Approximate values from a learned model for possibly hypothetical materials (not first-principles results):

With ML-r2SCAN, we obtain for TlCu4(PO4)3 [P-3m1] an E_f of -1.65 eV per atom.

With ML-HSE06+SOC, we obtain for the AlSb0.375As0.625/Cd0.1875Mg0.8125S0.125Se0.875 interface, (001) orientation, at the in-plane lattice constant of In0.125Al0.875As (remark: this method failed a lab check) a valence band offset Ev(first layer) − Ev(second layer) of 1.85 eV.

With ML-r2SCAN+rVV10 with HSE06 band edges, we obtain for the orthorhombic Na3AgO2 (001)/trigonal BaMg2P2 (10-11) heterojunction a valence band offset Ev(film) − Ev(substrate) of -0.96 eV.

With an ML model of a dielectric-dependent hybrid+SOC, we obtain for KTaO3/SrSn0.25Ti0.75O3 on Ba0.5Ca0.5HfO3(001) (remark: this method failed a lab check) a valence band offset Ev(first layer) − Ev(second layer) of -0.08 eV.

Calculations on Sr(111) on Ti-ended Ti2GaC(0001) (211 MAX structure) with ML-r2SCAN+rVV10 (remark: this method failed a lab check) yield a work of separation of 1.97 J m-2.

Calculations on V as a dilute alloying solute in silver [P63/mmc] with ML-r2SCAN yield a dissolution energy from the elemental solute of 1.08 eV.

With ML-GW (G0W0@r2SCAN), we obtain for aluminum fluoride [R-3c] an estimated band gap of 11.26 eV.

With ML-r2SCAN, we obtain for HfSc6Cu4S8 [Cmcm] a Drude plasma energy ħΩ_p of 2.90 eV.

Calculations on Zn4Ni9Sn16Pt3 [P-6] with ML-r2SCAN yield an estimated band gap of 0.00 eV.

Calculations on the trigonal AgScSe2 (10-10)/hexagonal tungsten disulfide (0001) heterojunction with ML-r2SCAN+rVV10 with HSE06 band edges yield a valence band offset Ev(film) − Ev(substrate) of -0.42 eV.

With ML-r2SCAN with HSE06 band edges, we obtain for YPb2 in contact with silicon (001) (remark: this method failed a lab check) an electron Schottky barrier of 0.16 eV.

Calculations on Sr4HoTa2O10 [C2/c] with ML-HSE06 yield a high-frequency dielectric constant ε∞ of 4.45.

With ML-HSE06, we obtain for the (11-20) surface of Rb2NaGaF6 [R-3m] (from the bulk band edges) an IP of 9.93 eV.

With ML-r2SCAN with HSE06 band edges, we obtain for Ba on the Zr site in ordered Ba0.8Ca0.2ZrO3 [Cmmm] (in the growth that favours it most) (remark: further charges may be stable) a defect formation energy at mid-gap of 3.02 eV.

With ML-r2SCAN+rVV10, we obtain for C8H7PrO9 [P-1] a G of 17.7 GPa.

Calculations on Li3MgTa4Co5S5 [Imm2] with ML-HSE06 yield an estimated band gap of 1.05 eV.